Learned estimates of DFT results for materials that may not exist (not calculations)

Calculations on CeAl3TlP2S9 (space group P21/c) with ML-r2SCAN yield an average electron effective mass of 33 m_0.
Calculations on trigonal ordered CsAcSe$_{0.5}$S$_{1.5}$ (space group P3m1) with ML-r2SCAN+rVV10 yield an average electron effective mass of 0.57 m_0.
With ML-r2SCAN+rVV10, we obtain for triclinic C$_{11}$H$_{19}$ClNNbOSi (space group P$\bar{1}$) an average electron effective mass of 18.6 m_0.
With ML-r2SCAN+rVV10, we obtain for cubic Fr$_2$AgAmCl$_6$ (space group Fm$\bar{3}$m) an average electron effective mass of 4.6 m_0.
Calculations on triclinic Cd$_3$FeCo$_3$Bi$_2$S$_{10}$ (space group P$\bar{1}$) with ML-r2SCAN+rVV10 yield an average electron effective mass of 3.8 m_0.
Calculations on monoclinic C$_{20}$H$_{14}$BN (space group P2$_1$) with ML-r2SCAN+rVV10 yield an average electron effective mass of 5.6 m_0.
Calculations on monoclinic ordered Mg$_{0.5}$Cd$_{0.5}$UCu$_2$S$_4$ (space group Cm) with ML-r2SCAN yield an average electron effective mass of 6.7 m_0.
Calculations on Cs2NaZr2ZnGa2F19 (space group C2/m) with ML-r2SCAN yield an average electron effective mass of 6.0 m_0.
Calculations on trigonal SrCo$_2$PO$_7$ (space group P$\bar{3}$) with ML-r2SCAN+U yield an average electron effective mass of 9.4 m_0.
Calculations on rhombohedral MgZn$_4$AsGaO$_8$ (space group R3m) with ML-r2SCAN, without spin-orbit coupling, over all directions yield an average electron effective mass of 0.45 m_0.
With ML-r2SCAN, we obtain for rhombohedral Li$_3$NbO$_4$ (space group R$\bar{3}$m) an average electron effective mass of 1.54 m_0.
Calculations on Ba3Li5Ni2As5O20 (space group P-1) with ML-r2SCAN yield an average electron effective mass of 1.81 m_0.
Calculations on hexagonal ordered Ba$_{0.25}$Ca$_{0.75}$S (space group P6$_3$/mmc) with ML-r2SCAN+rVV10 yield an average electron effective mass of 0.54 m_0.
With ML-r2SCAN+rVV10, we obtain for triclinic C$_{22}$H$_4$F$_{10}$N$_4$S$_2$ (space group P$\bar{1}$) an average electron effective mass of 3.7 m_0.
With ML-r2SCAN+rVV10, we obtain for hexagonal RbPbZnBr$_5$ (space group P$\bar{6}$m2) an average electron effective mass of 0.76 m_0.
With ML-r2SCAN+rVV10, we obtain for orthorhombic Si$_8$H$_{24}$Br$_4$O$_2$Pb (space group Cmc2$_1$) an average electron effective mass of 1.13 m_0.
With ML-r2SCAN, we obtain for rhombohedral Tl$_2$BaPu$_3$O$_{12}$ (space group R$\bar{3}$m) an average electron effective mass of 4.5 m_0.
With ML-r2SCAN+rVV10, we obtain for rhombohedral ordered K$_{0.5}$Na$_{0.5}$TaO$_3$ (space group R3) an average electron effective mass of 0.73 m_0.
With ML-r2SCAN+rVV10, we obtain for BaCaNBr (space group R3m) an average electron effective mass of 0.62 m_0.
Calculations on K4MgU3N8 (space group R-3m) with ML-r2SCAN yield an average electron effective mass of 5.3 m_0.
With ML-r2SCAN, we obtain for monoclinic Rb$_4$Na$_2$HgPbF$_{12}$ (space group C2) an average electron effective mass of 1.01 m_0.
With ML-r2SCAN+rVV10, we obtain for monoclinic C$_{12}$H$_{15}$N$_7$O$_2$ (space group P2$_1$/m) an average electron effective mass of 5.9 m_0.
With ML-r2SCAN+rVV10, we obtain for triclinic B$_{13}$H$_{11}$NSSe (space group P$\bar{1}$) an average electron effective mass of 4.6 m_0.
Calculations on monoclinic Mg$_2$MnTe$_3$ (space group Cc) with ML-r2SCAN+rVV10 yield an average electron effective mass of 1.66 m_0.